According to ML-DFT (r2SCAN), Ag5Ir2Sn2 (No. 2) has a solar absorptance of an opaque sample of 39.7 %.
At the ML-hybrid DFT (HSE06) level, the (001) surface of Ca2Ta2O7 (P-1) (from the bulk band edges) shows an EA of 2.17 eV.
According to ML-r2SCAN+rVV10, YAuS2 (No. 62) has an average phonon frequency of 173 1/cm.
At the ML-r2SCANh level, SrFe4V2Te12 (No. 187) shows a spontaneous magnetization of 0.003 T.
At the ML-DFT (r2SCAN) level, Zr2FeAg12Pt3 (No. 124) shows a log-log slope of magnetic moment versus volume of 0.42.
At the ML-r2SCAN+rVV10 level, C16H13IP2S (No. 2) shows an estimated SOC-corrected band gap of 2.75 eV.
At the ML-DFT (r2SCAN) level, CoRu3Sb4 (No. 123) shows an average volume per atom of 17.7 Å³ per atom.
At the ML-DFT (r2SCAN) level, TiPdP (No. 62) shows a Θ_D of 426 K.